Estimated by a model fitted to DFT

Crystal; Space group; Case; Theory; Remark; Result
α-quartz SiO2; P3221; Ag on Si's site next to interstitial Si; surrogate HSE06; -; E_bind (positive = bound) for Ag_Si′′′ + Siᵢ• → (Ag_Si-Siᵢ)′′ 4.19 eV
4H-SiC; P63mc; Be on C's site next to interstitial Mn; ML-predicted HSE06; shallow levels aren't counted; (0/+1) level's depth below the conduction band minimum 1.62 eV
monoclinic HfO2; P21/c; P on Hf's site next to W on Hf's site; ML-predicted HSE06; -; E_bind (positive = bound) for P_Hf• + W_Hf•• → (P_Hf-W_Hf)••• 0.39 eV
wurtzite ZnO; P63mc; P on O's site next to S on O's site; ML-predicted HSE06; -; E_bind (positive = bound) for P_O× + S_O× → (P_O-S_O)× 0.3 eV
hafnium zirconate; No. 7; Mg substituting for Hf adjacent to Sb substituting for Zr, an ordered alloy; ML-HSE06; shallow levels aren't counted; (-1/+1) level relative to the valence band maximum 0.98 eV
h-boron nitride; No. 194; Cd substituting for B adjacent to an interstitial Mn atom; ML-HSE06; -; E_bind (positive = bound) for Fermi level at the conduction band minimum 0.79 eV
cadmium(II) telluride; No. 216; diffusion of Te-site S via Te vacancies, zinc-blende, charge state +2; estimated HSE06; -; migration barrier 1.39 eV
rutile TiO2; P42/mnm; C on Ti's site next to a vacancy of Ti; ML-predicted HSE06; -; E_bind (positive = bound) for Fermi level in the middle of the gap 0.83 eV
alpha-gallium mononitride; -; Sc substituting for Ga adjacent to Y substituting for Ga; estimated HSE06; -; E_bind (positive = bound) for Sc_Ga× + Y_Ga× → (Sc_Ga-Y_Ga)× 0 eV
3C-gallium monophosphide; -; Mg substituting for Ga adjacent to W substituting for Ga; surrogate HSE06; -; E_bind (positive = bound) for neutral defects 1.87 eV
zincblende gallium monoarsenide; -; Ge substituting for Ga adjacent to an interstitial N atom; surrogate HSE06; shallow levels aren't counted; (0/+1) level relative to the valence band maximum 0.21 eV
hafnium(IV) silicate; No. 141; N interstitial migration, zircon-type, charge state -1; surrogate HSE06; -; migration barrier 1.33 eV
2H-tungsten(IV) selenide; -; P substituting for Se adjacent to an interstitial Be atom; ML-predicted HSE06; -; E_bind (positive = bound) for P_Se′ + Beᵢ•• → (P_Se-Beᵢ)• 1.44 eV
aluminium nitride; No. 186; diffusion of N-site Si via N vacancies, wurtzite, charge state 0; ML-predicted HSE06; -; migration barrier 5.07 eV
c-elemental silicon; -; interstitial Mn atom adjacent to an interstitial vanadium atom; ML-HSE06; shallow levels aren't counted; (0/+1) level relative to the valence band maximum 0.79 eV
alpha-aluminium oxide; No. 167; interstitial C atom adjacent to an interstitial Co atom; ML-HSE06; shallow levels aren't counted; (+3/+4) level relative to the valence band maximum 1.52 eV
beta-trisilicon tetranitride; -; I substituting for N adjacent to Mg substituting for Si; estimated HSE06; shallow levels aren't counted; (-2/0) level relative to the valence band maximum 4.58 eV
La2O3; P-3m1; Se migration by the vacancy mechanism, hexagonal, on O's site, paired with a vacancy of O, charge 0; surrogate r2SCAN; -; migration barrier 2.89 eV
diamond-cubic Ge; Fd-3m; Bi on Ge's site next to interstitial K; surrogate HSE06; -; E_bind (positive = bound) for Bi_Ge• + Kᵢ• → (Bi_Ge-Kᵢ)•• -0.24 eV
zircon (ZrSiO₄); -; Ta substituting for Zr adjacent to an interstitial Ni atom; estimated HSE06; shallow levels aren't counted; (+3/+4) level relative to the valence band maximum 0.11 eV
zinc monoselenide; No. 216; diffusion of Zn-site Ag via Zn vacancies, zinc-blende, charge state -2; estimated r2SCAN; -; migration barrier 1.32 eV
gallium(III) antimonide-I; -; C substituting for Ga adjacent to an interstitial Na atom; surrogate HSE06; shallow levels aren't counted; (0/+2) level relative to the valence band maximum 0.27 eV
cuprite dicopper oxide; -; C substituting for Cu adjacent to I substituting for O; ML-predicted HSE06; -; E_bind (positive = bound) for C_Cu• + I_O• → (C_Cu-I_O)•• 0.42 eV
CuAu-type InGaAs₂; -; C substituting for As adjacent to an interstitial Na atom, an ordered alloy; surrogate HSE06; -; E_bind (positive = bound) for C_As′ + Naᵢ• → (C_As-Naᵢ)× 0.3 eV
monoclinic ZrO2; P21/c; Cl on O's site next to S on O's site; ML-predicted HSE06; -; E_bind (positive = bound) for Cl_O′ + S_O× → (Cl_O-S_O)′ 0.5 eV
TiSi2; Fddd; Au migration by the vacancy mechanism, C54, on Ti's site, paired with a vacancy of Ti; surrogate r2SCAN; -; migration barrier 4.48 eV
zincblende SiGe; No. 216; Mg substituting for Ge adjacent to P substituting for Ge, an ordered alloy; ML-HSE06; -; E_bind (positive = bound) for Mg_Ge′′ + P_Ge• → (Mg_Ge-P_Ge)′ 0.76 eV
indium gallium zinc oxide; No. 10; Cd substituting for Zn adjacent to Re substituting for Zn, an ordered alloy; ML-HSE06; -; E_bind (positive = bound) for Fermi level at the valence band maximum -0.23 eV
germanium oxide; No. 152; Bi interstitial migration, α-quartz, charge state +3; ML-predicted r2SCAN; -; migration barrier 1.05 eV
tin(IV) oxide; No. 136; Pd interstitial migration, rutile, charge state +3; estimated r2SCAN; -; migration barrier 0.89 eV
β-gallia; No. 12; Ca substituting for Ga adjacent to Mo substituting for Ga; ML-estimated HSE06; -; E_bind (positive = bound) for Ca_Ga′ + Mo_Ga•• → (Ca_Ga-Mo_Ga)• 0.91 eV
bixbyite indium sesquioxide; -; Hf substituting for In adjacent to Sn substituting for In; ML-predicted HSE06; -; E_bind (positive = bound) for Hf_In• + Sn_In• → (Hf_In-Sn_In)•• -0.34 eV